Machine-learning estimates for known or invented materials.

Formula, Symmetry, System, Method, Remark, Result
La6Ge2PN, "P21/c, no. 14", "La_Ge–Ge_La double antisite, charge: 0", ML-DFT-r2SCAN, -, close anti-site pair energy 3.5 eV
In0.625Ga0.375As0.9375Sb0.0625–CdSe0.75S0.25 heterointerface on ZnTe(001), -, -, ML-HSE06 + spin-orbit coupling, this method failed a lab check, valence band step from the second layer to the first layer 1.0 eV
BaHf(PO4)2, "P-3m1, no. 164", "(10-11) facet, from the bulk band edges", ML-DFT-HSE06, -, ionization potential (IP) 8.8 eV
ZnCoF5, "P21/c, no. 14", -, ML-r2SCAN+U, -, shear modulus G 30 GPa
Ba4MgAg4Ir3Pt8, "I4mm, no. 107", (100) facet, ML-r2SCAN+rVV10, -, work function φ 3.7 eV
Ti3Ni12Zn, "P4/mmm, no. 123", -, ML-DFT-r2SCAN, -, estimated bandgap energy 0.0 eV
Y2SiO5 (−111) covered by Tl (0001), -, -, ML-r2SCAN+rVV10 with HSE06 band edges, -, electron Schottky barrier 2.7 eV
Fm-3m BaF2(110) on Fd-3m MgIn2S4(100), -, -, ML-r2SCAN+rVV10 with HSE06 band edges, -, valence band step from the substrate to the film -2.9 eV
amorphous Si0.64Y0.36O1.05N0.52, -, -, ML-DFT-r2SCAN, a learned potential made the glass, estimated bandgap energy with band tails included 3.6 eV
Ni2PtF8, "C2/m, no. 12", temperature: 300 K, ML-r2SCAN+U, -, monoisotopic lattice thermal conductivity 5 W/m·K
Ag2ZrSeS2, "C2/m, no. 12", (100) facet, ML-r2SCAN+rVV10, -, surface energy per unit area 0.4 J/m^2
MnSiRuS3F3, "P21, no. 4", -, ML-DFT-HSE06, -, estimated bandgap energy 1.9 eV
Bi2OS2, "Pnma, no. 62", temperature: 300 K, ML-r2SCAN+rVV10, -, monoisotopic lattice thermal conductivity 1.7 W/m·K
Y3AlIn3Ag2, Cmmm, -, ML-DFT-r2SCAN, -, Drude plasma energy ħΩ_p 3.2 eV
IrPTe, "Pbca, no. 61", Ge replacing P, ML-r2SCAN with HSE06 band edges, further charges may be stable, (0/1-) level relative to the valence band maximum 0.0 eV
LaSn3 (lanthanum tristannide), "Pm-3m, no. 221", -, ML-DFT-r2SCAN, -, Drude plasma energy ħΩ_p 7.2 eV
Sr0.5Pb0.5Sn0.75Ti0.25O3–Ba0.5Sr0.5Zr0.75Hf0.25O3 heterointerface on Sr0.5Pb0.5Hf0.25Sn0.75O3(001), -, -, an ML model of a dielectric-dependent hybrid + spin-orbit coupling, this method failed a lab check, conduction band step from the first layer to the second layer 0.7 eV
Cu(NF3)2Br, "C2/c, no. 15", -, ML-r2SCAN and r2SCAN+rVV10, -, static εr 4.9
cubic diamond (carbon), -, H interstitial, ML-DFT-r2SCAN, further charges may be stable, (0/1-) level relative to the valence band maximum 3.3 eV
Ge–Ge0.4375Si0.5625 heterointerface on Si0.125Ge0.875(110), -, -, ML-HSE06 + spin-orbit coupling, this method failed a lab check, conduction band step from the first layer to the second layer -0.2 eV
Th9Ti7N24, "R-3, no. 148", (40-41) facet, ML-DFT-r2SCAN, -, work function φ 4.6 eV
β-AlGaO3–β-AlGa0.5In0.5O3 heterointerface on β-Al0.25Ga1.75O3(010), -, -, an ML model of a dielectric-dependent hybrid + spin-orbit coupling, this method failed a lab check, conduction band step from the first layer to the second layer -1.1 eV
MnRhPtAl, "I-4m2, no. 119", -, ML-DFT-r2SCAN, -, B0 195 GPa
tetragonal TaAs (103)/orthorhombic BaSi2O5 (100) interface, -, -, ML-r2SCAN+rVV10, this method failed a lab check, work of separation 0.3 J/m^2